# Output of a DFT surrogate for possibly hypothetical materials (not first-principles results)

- BeSnAs2 (I-42d), Cr on Sn's site: ML-HSE (remark: further charges may be stable) acceptor ionization energy (0/-1) 0.38 eV
- C15H14BrN3O4 (P21): ML-r²SCAN hole effective mass 10.6 mₑ
- In₀.₁₈₇₅Al₀.₁₈₇₅Ga₀.₆₂₅N–In₀.₀₆₂₅Al₀.₁₈₇₅Ga₀.₇₅N heterointerface, (0001) orientation, at the in-plane lattice constant of Al₀.₀₆₂₅Ga₀.₉₃₇₅N: ML-HSE06 with spin–orbit coupling (remark: this method failed a lab check) band offset CBM(second layer) − CBM(first layer) 0.34 eV
- amorphous Zr49Hf36La15 oxide: ML-r2SCAN with HSE06's shift (remark: a learned potential made the glass; this method failed a lab check) predicted Tauc-plot optical bandgap 5.23 eV
- Ta₂O₅ (I4/mmm, No. 139): ML-HSE predicted band-gap energy 3.45 eV
- CaAl2Ge2 (P-3m1), (10-12) surface: ML-RPBE DFT (RPBE) adsorption energy for O* -0.96 eV
- La₄Pd₁₀In₂₁ (C2/m, No. 12): ML-r²SCAN plasma frequency 3.26 eV
- Rh₄PtZn₅ (Cmm2, No. 35): ML-r²SCAN plasma frequency 5.90 eV
- N₃AsP₂ (Cc, No. 9), (021) surface plane: ML-r2SCAN+rVV10 surface energy γ 1.44 J m⁻²
- Gd₃InS₆ (Cmc2₁, No. 36): ML-r2SCAN and r2SCAN+rVV10 ε_s 13.8
- In0.1875Al0.8125As/InAs0.75Sb0.25 on GaAs(001): ML-HSE06 with spin–orbit coupling (remark: this method failed a lab check) band offset CBM(second layer) − CBM(first layer) -0.75 eV
- amorphous Ge₈As₃₆Se₅₆: ML-r2SCAN+D3 (remark: a learned potential made the glass) formation energy E_f -0.05 eV atom⁻¹
- La7Ga8BiAs4O30 (P-4n2): ML-r2SCAN+rVV10 electron band mass 2.02 mₑ
- Ag₂HfBr₆ (R3̄, No. 148): ML-r2SCAN+rVV10 electron band mass 1.64 mₑ
- MgNbAu2 (P4/mmm): ML-r²SCAN shear elastic modulus 51 GPa
- BaAgPO4 (Pnma): ML-HSE predicted band-gap energy 4.09 eV
- Cu(001) on KMgF3(110) (cubic perovskite structure): ML-r2SCAN+rVV10 with HSE06 band edges n-type SBH 3.31 eV
- Ba15CdO4F24 (Cm): ML-PBE0 predicted band-gap energy 5.29 eV
- SrGa₂Se₄ (I4̄, No. 82), at 300 K: ML-r²SCAN isotopically pure κ_ph 1.18 W m⁻¹ K⁻¹
- cubic Ca (111) on antifluorite Li₂O (111): ML-r2SCAN+rVV10 (remark: this method failed a lab check) work per unit area to separate the interface into two free surfaces 0.21 J m⁻²
- Ga (010)/1L GaS: ML-r2SCAN+rVV10 with HSE06 band edges (remark: this method failed a lab check) n-type SBH 0.88 eV
- ordered Hf₁.₅Ti₀.₅Th₃VN₆ (Pm3̄m, No. 221): ML-r²SCAN electrical resistivity at 300 K 33.9 μΩ-cm
- PbFCl-type CeOBr: ML-r2SCAN+rVV10 electron band mass 2.26 mₑ
- LiLaPd₆B (P4₂/mmc, No. 131), (100) surface plane: ML-r²SCAN work function 3.90 eV
- bilayer Mg₂CaO₂I₂: ML-r2SCAN+rVV10 (remark: this method failed a lab check) energy per unit area required to separate the layers 0.257 J m⁻²
- cubic CdTe (100) on top of cubic KCl (100): ML-r2SCAN+rVV10 with HSE06 band edges band offset VBM(film) − VBM(substrate) 3.08 eV
- orthorhombic ScAlN₂ (100) [wurtzite (11-20)] on top of hexagonal MgTe (101̄0): ML-r2SCAN+rVV10 with HSE06 band edges band offset VBM(film) − VBM(substrate) -0.54 eV
- BaPbV₂O₇ (P2₁/c, No. 14): ML-r2SCAN+rVV10 ΔE_f -2.64 eV atom⁻¹
- Rb₂Ca₄HfI₃Br₁₁ (P2₁2₁2₁, No. 19): ML-r2SCAN+rVV10 hole effective mass 5.7 mₑ
- BaAl₂(Nb₂O₇)₂ (P1̄, No. 2), Mg at the Al position, in the growth that favours it most: ML-r2SCAN with HSE06 band edges (remark: further charges may be stable) defect formation energy at mid-gap 0.65 eV
- LiZrGe (P4/nmm, No. 129): ML-r²SCAN plasma frequency 3.50 eV
- ErOF (P2₁/c, No. 14): ML-r2SCAN+rVV10 (remark: without LO-TO splitting) maximum zone-center phonon frequency (no LO-TO splitting) 626 cm-1